formula  space group  method  predicted band gap [eV]
CoRh2  I4/mmm  ML-r²SCAN  0.0